1. ZrPd3 on Si(111): ML-r2SCAN meta-GGA interface energy 0.63 J/m²